BaMgSn2Se6 (No. 14), (1 0 -2) facet, from the bulk band edges by ML-DFT (r2SCAN) => E_vac − E_CBM 4.19 eV
EuOs4Ga4 (No. 86) by ML-DFT (r2SCAN) => cohesive energy per atom with spin-orbit coupling (SOC) 5.08 eV atom⁻¹